Compound & Symmetry & Case & Method & Remark & Result \\
\hline
HgSn$_2$Al$_2$BaTe$_7$ & Cccm & - & ML-r2SCAN+rVV10 & - & conduction-band effective mass 0.36 m0 \\
AlLaO$_3$ & Pnma & La diffusion via vacancies, ion charge: 3, path: the easiest & ML-r2SCAN on a learned potential's paths & - & migration energy 4.38 eV \\
Ta$_3$LaO$_9$ & P2$_1$/m & - & ML-r2SCAN meta-GGA & - & shear modulus of elasticity 84 GPa \\
CdAg$_2$GeS$_4$ & I$\bar{4}$2m & (001) face, from the bulk band edges & ML-HSE06 hybrid DFT & - & valence band maximum below the vacuum level 5.70 eV \\
Zr$_2$CrNaO$_6$ & C2/c & - & ML-r2SCAN+U and HSE06 & - & optical dielectric constant 3.79 \\
BaCr3(BO3)4 & R32 & - & ML-r2SCAN+U & - & predicted band gap 0.00 eV \\
SiSn$_4$MoF$_{16}$ & P1 & - & ML-r2SCAN+U & - & conduction-band effective mass 16.2 m0 \\
non-crystalline Co$_{63}$Zn$_{21}$B$_{16}$ & - & - & ML-r2SCAN meta-GGA & a learned potential made the glass; the modulus is about 15% above a fully relaxed glass's & Young's modulus (Y) 143 GPa \\
Sc6Mg5In & Cmmm & - & ML-r2SCAN meta-GGA & - & predicted band gap 0.00 eV \\
ZnNiBa$_2$C & P4/mmm & - & ML-r2SCAN meta-GGA & - & shear modulus of elasticity 24.5 GPa \\
AlN(10$\bar{1}$0)–YSi interface & - & - & ML-r2SCAN with HSE06 band edges & this method failed a lab check & Schottky barrier Φ$_n$ 2.44 eV \\
amorphous SiO$_2$/HfO$_2$ interface modified by an oxide layer of 75 at.% Dy and 25 at.% Ta on a cation basis & - & - & ML-r2SCAN meta-GGA & a learned potential made the glass; this method failed a lab check; the HfO2 is largely crystalline & V$_t$ shift -0.268 V \\
ZrScCdN & P-3m1 & (0001) surface & ML-r2SCAN+rVV10 & - & surface energy γ 1.58 J/m^2 \\
Si$_{0.78}$Ba$_{0.16}$Al$_{0.06}$O$_{0.478}$N$_{0.888}$ glass & - & - & ML-r2SCAN+rVV10 & a learned potential made the glass & Young's modulus (Y) 130 GPa \\
Ga$_2$TlTa$_4$Li$_3$O$_{16}$ & Cmc2$_1$ & - & ML-r2SCAN meta-GGA & - & predicted band gap 2.54 eV \\
In$_{0.375}$Ga$_{0.625}$As$_{0.8125}$Sb$_{0.1875}$/In$_{0.125}$Al$_{0.875}$Sb interface grown on ZnSe(001) & - & - & ML-HSE06 + SOC & this method failed a lab check & valence band offset E$_v$(In$_{0.375}$Ga$_{0.625}$As$_{0.8125}$Sb$_{0.1875}$) − E$_v$(In$_{0.125}$Al$_{0.875}$Sb) -0.37 eV \\